ML estimates for materials that may not exist

PbCuO2 (Cmcm) was studied in ML-HSE06, where its normal-incidence reflectance below the band gap equals 0.17.
FrLaTe2 (P63/mmc) was studied in ML-r2SCAN+rVV10, where its hole effective mass along the c axis equals 2.2 m₀.